Machine-learning estimates, not calculations

Task: estimate the ML-r2SCAN+rVV10 result for Si3Ge (112) (P-4m2) [diamond structure (110)] with a Cu15Si4 (110) (I-43d) overlayer (remark: this method failed a lab check: work of separation).
Answer: work of separation 2.54 J/m²

Q: What does ML-r2SCAN+rVV10 give for Pb2O3 (10-2) (P21/c) with a SnO2 (101) (P42/mnm) overlayer?
A: The work of separation is 1.13 J/m².

Task: estimate the ML-r2SCAN+rVV10 result for Fm-3m BaSe(100) on Fm-3m PbSe(100).
Answer: work of separation 0.48 J/m²

Q: What does ML-r2SCAN+rVV10 give for WSi2 (001) (I4/mmm) with a TaB (010) (Cmcm) overlayer?
A: The work of separation is 5.56 J/m².

Q: What does ML-r2SCAN+rVV10 give for MoP2 (010) (Cmc21) with a NbN (10-10) (P-6m2) overlayer?
A: The work of separation is 0.88 J/m².

Q: What does ML-r2SCAN+rVV10 give for CdO (100) (Fm-3m) with a RuAl2 (111) (Fddd) overlayer?
A: The work of separation is 2.28 J/m².

Task: estimate the ML-r2SCAN+rVV10 result for Li2ZrF6 (10-10) (P-31m) with a SiO2 (101) (I-42d) overlayer.
Answer: work of separation 1.54 J/m²

Task: estimate the ML-r2SCAN+rVV10 result for Pm-3m ScPt3(111) on P-62m Pd2Si(0001).
Answer: work of separation 3.45 J/m²

Task: estimate the ML-r2SCAN+rVV10 result for Nb (110) (Im-3m) with an Ir (110) (Fm-3m) overlayer.
Answer: work of separation 6.47 J/m²

Q: What does ML-r2SCAN+rVV10 give for CdCN2 (01-12) (R-3m) with a BaS3 (101) (P-421m) overlayer?
A: The work of separation is 0.45 J/m².

Task: estimate the ML-r2SCAN+rVV10 result for MoO2 (100) (P21/c) with a Zr3Al3C5 (0001) (P63/mmc) overlayer.
Answer: work of separation 2.78 J/m²

Q: What does ML-r2SCAN+rVV10 give for Hf2Si (001) (I4/mcm) with a WSi2 (001) (I4/mmm) overlayer?
A: The work of separation is 4.55 J/m².

Task: estimate the ML-r2SCAN+rVV10 result for V8N (110) (P42/mnm) with a PtSn2 (110) (Fm-3m) overlayer.
Answer: work of separation 3.16 J/m²

Q: What does ML-r2SCAN+rVV10 give for BaS3 (001) (P-421m) with a Ru4Si3 (001) (Pnma) overlayer (remark: this method failed a lab check: work of separation)?
A: The work of separation is 1.44 J/m².

Task: estimate the ML-r2SCAN+rVV10 result for Pm-3m AuZn(110) on F-43m GaAs(110) (remark: this method failed a lab check: work of separation).
Answer: work of separation 1.39 J/m²

Task: estimate the ML-r2SCAN+rVV10 result for KLaTe2 (10-14) (R-3m) with a NaCl (110) (Fm-3m) overlayer.
Answer: work of separation 0.34 J/m²